Predictions of a model fitted to DFT for possibly hypothetical materials (not calculations):

When Y6Ir2Ge [Immm] is calculated with ML-r2SCAN, the reflectance (λ = 650 nm) is 52.1 %.
When Y3NbO [Pm-3m] is calculated with ML-r2SCAN, the reflectance (λ = 650 nm) is 53.9 %.
We ran ML-r2SCAN on ZrCuZn [Immm] and found that its reflectance (λ = 650 nm) is 65.8 %.
When TaPd₄In₃ [P4/mmm] is calculated with ML-r2SCAN, the reflectance (λ = 650 nm) is 55.4 %.
When Cu₄ZnAl [P4/nmm] is calculated with ML-r2SCAN, the reflectance (λ = 650 nm) is 89.8 %.
We ran ML-r2SCAN on Ti₂InN [P6₃/mmc] and found that its reflectance (λ = 650 nm) is 53.0 %.
We ran ML-r2SCAN on SrPd8In2 [C2/m] and found that its reflectance (λ = 650 nm) is 58.5 %.
We ran ML-r2SCAN on Al₈Fe₄AgRh₁₆Au₃ [P3m1] and found that its reflectance (λ = 650 nm) is 57.1 %.
When YPd₂Pt₃ [P2₁/m] is calculated with ML-r2SCAN, the reflectance (λ = 650 nm) is 61.6 %.
When V₃WIr₄ [Cmmm] is calculated with ML-r2SCAN, the reflectance (λ = 650 nm) is 58.7 %.
When Ca₃ScMg₄ [P4/mmm] is calculated with ML-r2SCAN, the reflectance (λ = 650 nm) is 58.6 %.
We ran ML-r2SCAN on Y₃InGa₂ [Pm] and found that its reflectance (λ = 650 nm) is 46.9 %.
We ran ML-r2SCAN on ZrCu2Mg3 [P6/mmm] and found that its reflectance (λ = 650 nm) is 61.1 %.
When Zr3IrCu2 [Cmmm] is calculated with ML-r2SCAN, the reflectance (λ = 650 nm) is 62.0 %.
We ran ML-r²SCAN+rVV10 on Nd₃SnN [Pm-3m] and found that its reflectance (λ = 650 nm) is 47.0 %.
When YMn₂Fe [P4/mmm] is calculated with ML-r2SCAN, the reflectance (λ = 650 nm) is 56.5 %.
We ran ML-r2SCAN on IrTi₂Cu₄Si₄ [Immm] and found that its reflectance (λ = 650 nm) is 52.1 %.
We ran ML-r2SCAN on Sr5Y4Mg8Ga4Cu4 [P4/mbm] and found that its reflectance (λ = 650 nm) is 61.9 %.
When Mg4P [Imma] is calculated with ML-r2SCAN, the reflectance (λ = 650 nm) is 64.8 %.
When Cr2Co3Ni3 [Pmmm] is calculated with ML-r2SCAN, the reflectance (λ = 650 nm) is 67.7 %.
When Ca₂Au [C2/m] is calculated with ML-r2SCAN, the reflectance (λ = 650 nm) is 70.8 %.
When Zr2NiAuIr2Al2 [P-4m2] is calculated with ML-r2SCAN, the reflectance (λ = 650 nm) is 45.1 %.
We ran ML-r2SCAN on Y₂Ni₆SiB [R-3m] and found that its reflectance (λ = 650 nm) is 59.8 %.
When YAuZn₂ [P4/nmm] is calculated with ML-r2SCAN, the reflectance (λ = 650 nm) is 66.9 %.
When Mg₁₂In₃Si [P4/mmm] is calculated with ML-r2SCAN, the reflectance (λ = 650 nm) is 80.5 %.
When Y3Ge3Cl2 [C2/m] is calculated with ML-r²SCAN+rVV10, the reflectance (λ = 650 nm) is 37.4 %.
When MoRuRhPt [Pmmm] is calculated with ML-r2SCAN, the reflectance (λ = 650 nm) is 70.8 %.
When Zr₅Ga [Cmmm] is calculated with ML-r2SCAN, the reflectance (λ = 650 nm) is 60.1 %.
When Ca₃Cu₂Ge₄ [C2/m] is calculated with ML-r2SCAN, the reflectance (λ = 650 nm) is 41.9 %.
We ran ML-r2SCAN on Sc6AgSb2 [P-62m] and found that its reflectance (λ = 650 nm) is 45.9 %.
When LaYAg₂ [P4/mmm] is calculated with ML-r2SCAN, the reflectance (λ = 650 nm) is 52.7 %.
We ran ML-r2SCAN on Sr₂CaNiPt₈ [R-3m] and found that its reflectance (λ = 650 nm) is 63.3 %.